Values estimated by a neural network for real and hypothetical materials (not first-principles results).

With ML-r2SCAN+rVV10 with HSE06 band edges, we obtain for P63/mmc V2AlC(0001) on P63/mmc BaAgSb(0001), fit 2 (remark: this method failed a lab check) an electron barrier of 0.9 eV.
Calculations on hexagonal Zr3Al3C5 (0001) deposited on rhombohedral ZnGeO3 (0001) with ML-r2SCAN+rVV10 with HSE06 band edges (remark: this method failed a lab check) yield an electron barrier of 0.0 eV.
Calculations on hexagonal TiB2 (10-12) deposited on orthorhombic MgGeN2 (010) with ML-r2SCAN+rVV10 with HSE06 band edges (remark: this method failed a lab check) yield an electron barrier of 1.4 eV.
With ML-r2SCAN+rVV10 with HSE06 band edges, we obtain for hexagonal V2AlC (0001) deposited on rhombohedral CuAlO2 (01-12) (remark: this method failed a lab check) an electron barrier of 1.5 eV.